Estimates for ideal, clean interfaces

[estimated r2SCAN+rVV10] F-43m SiC(110)/R3c BiAlO3(11-20) junction: interfacial work of separation = 3.6 J m⁻²
[estimated r2SCAN+rVV10] Fm-3m ScB12(110) on P4/nmm ZrS(001): interfacial work of separation = 1.7 J m⁻²
[estimated r2SCAN+rVV10] Im-3m Ta(100)/Cmcm CaPtO3(001) junction (remark: this method failed a lab check: work of separation): interfacial work of separation = 4.8 J m⁻²
[estimated r2SCAN+rVV10] Pd(111)–orthorhombic perovskite-structured CaSnO3(001) interface (remark: this method failed a lab check: a work of adhesion's change between two substrates): interfacial work of separation = 1.6 J m⁻²
[estimated r2SCAN+rVV10] P6_3/mmc Ti3Al(0001)/Pm-3m BaMoO3(110) junction: interfacial work of separation = 3 J m⁻²
[estimated r2SCAN+rVV10] Fddd TiGe2(010) on Pm-3m RuAl(111): interfacial work of separation = 4.8 J m⁻²
[estimated r2SCAN+rVV10] P6_3/mmc Lu(10-10)/Pnma Cr3C2(001) junction: interfacial work of separation = 4.1 J m⁻²
[estimated r2SCAN+rVV10] Pm-3m CoAl(100)/Pnma PtGe(101) junction: interfacial work of separation = 4.3 J m⁻²
[estimated r2SCAN+rVV10] Fm-3m YB12(100) on P42/nmc ZrO2(100) (remark: this method failed a lab check: work of separation): interfacial work of separation = 2.1 J m⁻²
[estimated r2SCAN+rVV10] Pt(111)–monazite-structured LaPO4(010) interface (remark: this method failed a lab check: a work of adhesion's change between two substrates): interfacial work of separation = 0.7 J m⁻²
[estimated r2SCAN+rVV10] I4_1md NbP(001)/I4/mmm WSi2(110) junction: interfacial work of separation = 4.8 J m⁻²
[estimated r2SCAN+rVV10] I4/mmm Bi2O2Te(101)/F-43m AlAs(111)A junction: interfacial work of separation = 1.4 J m⁻²
[estimated r2SCAN+rVV10] Im-3m Mo(110)/R-3c Ga2O3(01-12) junction (remark: this method failed a lab check: work of separation): interfacial work of separation = 2.6 J m⁻²
[estimated r2SCAN+rVV10] TiAl(101)–Mg-terminated aluminium diboride-structured MgB2(0001) interface (remark: this method has passed no lab check, and failed one on pairs that react): interfacial work of separation = 2.4 J m⁻²
[estimated r2SCAN+rVV10] P6/mmm HfB2(10-11)/P-3m1 Sm2O2S(0001) junction (remark: this method failed a lab check: work of separation): interfacial work of separation = 1.7 J m⁻²
[estimated r2SCAN+rVV10] P6_3/mmc Be(0001)/I4/mmm K2HgO2(001) junction (remark: this method failed a lab check: work of separation): interfacial work of separation = 0.6 J m⁻²
[estimated r2SCAN+rVV10] I41/amd Mo2N(001) on Pm-3m HfIr3(100): interfacial work of separation = 4.7 J m⁻²
[estimated r2SCAN+rVV10] I4/mcm Nb5Si3(101) on R-3c Cr2O3(01-12) (remark: this method failed a lab check: work of separation): interfacial work of separation = 2.9 J m⁻²
[estimated r2SCAN+rVV10] P4/nmm TaMoN(001)/Fm-3m HoAs(100) junction: interfacial work of separation = 1.2 J m⁻²
[estimated r2SCAN+rVV10] Im-3m Ra(100)/I4_1/amd YSi2(001) junction: interfacial work of separation = 1.4 J m⁻²
[estimated r2SCAN+rVV10] P6_3/mmc BN(0001)/P-62m NaO(10-10) junction: interfacial work of separation = 0.5 J m⁻²
[estimated r2SCAN+rVV10] R-3m SrSn2As2(0001)/P6_3mc Ru7B3(0001) junction: interfacial work of separation = 2.7 J m⁻²
[estimated r2SCAN+rVV10] C2/c Ta2O5(100)/P4_2/mnm CoF2(101) junction: interfacial work of separation = 2.2 J m⁻²
[estimated r2SCAN+rVV10] P4/mmm TiAl(110)/P6/mmm TaB2(10-11) junction: interfacial work of separation = 3.4 J m⁻²